{"formula": "monoclinic HZO(102) [ferroelectric hafnia (210)] on top of trigonal AgScSe2(10-10)", "xc": "ML-r2SCAN+rVV10", "remark": "this method failed a lab check", "interface separation energy [J m⁻²]": 1.24}
{"formula": "hexagonal cadmium selenide (10-10) on top of cubic magnesium ditelluride (100)", "xc": "ML-r2SCAN+rVV10", "remark": "this method failed a lab check", "interface separation energy [J m⁻²]": 0.42}
{"formula": "P42/mnm TaO2(110) on Pnma SrCaSi(100)", "xc": "ML-r2SCAN+rVV10", "remark": "this method failed a lab check", "interface separation energy [J m⁻²]": 1.40}
{"formula": "cubic lanthanum nitride (100) on top of rhombohedral LiRhO2(10-14)", "xc": "ML-r2SCAN+rVV10", "remark": "this method failed a lab check", "interface separation energy [J m⁻²]": 1.87}
{"formula": "Fm-3m BaO(100) on P4/mmm K2PdCl4(111)", "xc": "ML-r2SCAN+rVV10", "remark": "this method failed a lab check", "interface separation energy [J m⁻²]": 0.36}
{"formula": "Pbam PbZrO3(001) on Fm-3m Co2MnAl(110)", "xc": "ML-r2SCAN+rVV10", "remark": "this method failed a lab check", "interface separation energy [J m⁻²]": 1.85}
{"formula": "trigonal Ge2As2Te5(0001) on top of cubic beryllium sulfide (111)B", "xc": "ML-r2SCAN+rVV10", "remark": "this method failed a lab check", "interface separation energy [J m⁻²]": 0.41}
{"formula": "Pnma BaBr2(101) on P4/nmm PbBrF(001)", "xc": "ML-r2SCAN+rVV10", "remark": "this method failed a lab check", "interface separation energy [J m⁻²]": 0.31}
{"formula": "cubic germanium(110) on top of orthorhombic CsS(011)", "xc": "ML-r2SCAN+rVV10", "remark": "this method failed a lab check", "interface separation energy [J m⁻²]": 0.51}
{"formula": "cubic strontium titanate (100) on top of tetragonal barium orthoplumbate (001)", "xc": "ML-r2SCAN+rVV10", "remark": "this method failed a lab check", "interface separation energy [J m⁻²]": 2.65}
{"formula": "orthorhombic yttrium monosilicide (010) on top of wurtz-stannite Cu2CdSiS4(010)", "xc": "ML-r2SCAN+rVV10", "remark": "this method failed a lab check", "interface separation energy [J m⁻²]": 1.19}
{"formula": "P63/mmc MoTe2(0001) on Pna21 CdP2(100)", "xc": "ML-r2SCAN+rVV10", "remark": "this method failed a lab check", "interface separation energy [J m⁻²]": 0.38}
{"formula": "orthorhombic BaAu2P4(001) on top of monoclinic HgCdO2(11-1)", "xc": "ML-r2SCAN+rVV10", "remark": "this method failed a lab check", "interface separation energy [J m⁻²]": 1.14}
{"formula": "cubic yttrium monoselenide (100) on top of orthorhombic ruthenium diantimonide (101)", "xc": "ML-r2SCAN+rVV10", "remark": "this method failed a lab check", "interface separation energy [J m⁻²]": 1.71}
{"formula": "Fm-3m ThO2(111) on P-421m BaS3(001), fit 3", "xc": "ML-r2SCAN+rVV10", "remark": "this method failed a lab check", "interface separation energy [J m⁻²]": 0.41}
{"formula": "orthorhombic titanium digermanide (010) on top of wurtzite-derived Zn2PN3(100)", "xc": "ML-r2SCAN+rVV10", "remark": "this method failed a lab check", "interface separation energy [J m⁻²]": 1.28}
{"formula": "Immm Sr2PdO3(001) on I4/m CsAgO(110), fit 2", "xc": "ML-r2SCAN+rVV10", "remark": "this method failed a lab check", "interface separation energy [J m⁻²]": 0.52}
{"formula": "cubic manganese selenide (100) on top of tetragonal Mo3B2(100)", "xc": "ML-r2SCAN+rVV10", "remark": "this method failed a lab check", "interface separation energy [J m⁻²]": 2.68}
{"formula": "cubic tetrairon nitride (110) on top of β-TeO3(10-11)", "xc": "ML-r2SCAN+rVV10", "remark": "this method failed a lab check", "interface separation energy [J m⁻²]": 4.42}
{"formula": "Im-3m Na(110) on C2/m Lu2Si2O7(110)", "xc": "ML-r2SCAN+rVV10", "remark": "this method failed a lab check", "interface separation energy [J m⁻²]": 0.54}
{"formula": "bcc tantalum(100) on top of zinc-blende beryllium telluride (110)", "xc": "ML-r2SCAN+rVV10", "remark": "this method failed a lab check", "interface separation energy [J m⁻²]": 1.88}
{"formula": "orthorhombic nickel germanide (001) on top of hexagonal ruthenium(0001)", "xc": "ML-r2SCAN+rVV10", "remark": "this method failed a lab check", "interface separation energy [J m⁻²]": 3.50}
{"formula": "β-Mo2N(001) on top of trigonal samarium oxysulfide (01-11)", "xc": "ML-r2SCAN+rVV10", "remark": "this method failed a lab check", "interface separation energy [J m⁻²]": 1.49}
{"formula": "hexagonal magnesium telluride (11-20) on top of perovskite gadolinium orthogallate (001)", "xc": "ML-r2SCAN+rVV10", "remark": "this method failed a lab check", "interface separation energy [J m⁻²]": 1.08}
{"formula": "I4/m Nb4N5(100) on R-3m RbSmSe2(10-11)", "xc": "ML-r2SCAN+rVV10", "remark": "this method failed a lab check", "interface separation energy [J m⁻²]": 0.77}
{"formula": "rhombohedral Ga3PO7(11-20) on top of tetragonal Sr3Ti2O7(001)", "xc": "ML-r2SCAN+rVV10", "remark": "this method failed a lab check", "interface separation energy [J m⁻²]": 1.83}
{"formula": "cubic TiW(100) [bcc (100)] on top of orthorhombic platinum silicide (100)", "xc": "ML-r2SCAN+rVV10", "remark": "this method failed a lab check", "interface separation energy [J m⁻²]": 4.46}
{"formula": "Fm-3m LiBr(100) on I-42d CuAlTe2(001)", "xc": "ML-r2SCAN+rVV10", "remark": "this method failed a lab check", "interface separation energy [J m⁻²]": 0.14}
{"formula": "trigonal AgScSe2(10-12) on top of tetragonal niobium phosphide (001), fit 2", "xc": "ML-r2SCAN+rVV10", "remark": "this method failed a lab check", "interface separation energy [J m⁻²]": 2.47}
{"formula": "α-Mg3Sb2(0001) on top of cubic sodium chloride (100)", "xc": "ML-r2SCAN+rVV10", "remark": "this method failed a lab check", "interface separation energy [J m⁻²]": 0.46}
{"formula": "hexagonal zirconium(0001) on top of rock-salt mercury polonide (110)", "xc": "ML-r2SCAN+rVV10", "remark": "this method failed a lab check", "interface separation energy [J m⁻²]": 2.75}
{"formula": "orthorhombic AlInN2(010) [wurtzite (10-10)] on top of rhombohedral thallium bismuth sulfide (0001)", "xc": "ML-r2SCAN+rVV10", "remark": "this method failed a lab check", "interface separation energy [J m⁻²]": 0.62}